Estimated by a model fitted to DFT

- D03 LaMg$_{3}$(110)/orthorhombic copper germanium telluride (010): ML-predicted r2SCAN+rVV10 work of separation 1.55 J/m²
- rhombohedral lanthanum aluminate (11$\bar{2}$0)/half-Heusler TaRuSb(110): ML-predicted r2SCAN+rVV10 work of separation 1.52 J/m²
- I41/a AgTcO4(001) on Cmc21 K2Se3(010): ML-predicted r2SCAN+rVV10 work of separation 0.6 J/m²
- orthorhombic bismuth metasilicate (100)/hexagonal tungsten disulfide (0001): ML-predicted r2SCAN+rVV10 work of separation 0.26 J/m²
- rock-salt thorium monophosphide (100)/tetragonal silver aluminum sulfide (101): ML-predicted r2SCAN+rVV10 (remark: this method failed a lab check: work of separation) work of separation 1.14 J/m²
- hexagonal YCu$_{5}$(11$\bar{2}$1)/rhombohedral KSmS$_{2}$(0001): ML-predicted r2SCAN+rVV10 (remark: this method failed a lab check: work of separation) work of separation 0.37 J/m²
- Cmcm Fe3Al2Si4(010) on Cmcm CaSO4(001): ML-predicted r2SCAN+rVV10 (remark: this method failed a lab check: work of separation) work of separation 0.57 J/m²
- cubic aluminum arsenide (110)/orthorhombic BaAu$_{2}$P$_{4}$(001): ML-predicted r2SCAN+rVV10 work of separation 1.16 J/m²
- orthorhombic Cu$_{3}$Sn(001)/rhombohedral nickel subsulfide (01$\bar{1}$2): ML-predicted r2SCAN+rVV10 work of separation 1.92 J/m²
- Cu(001) on WSi2(101) (molybdenum disilicide structure): ML-predicted r2SCAN+rVV10 (remark: this method has passed no lab check, and failed one on pairs that react) work of separation 3.23 J/m²
- tetragonal titanium hydride (101)/oP$_{10}$-CrB$_{4}$(001): ML-predicted r2SCAN+rVV10 work of separation 3.32 J/m²
- Cmcm ScSi(001) on Pm-3m SrTl(111): ML-predicted r2SCAN+rVV10 work of separation 1.45 J/m²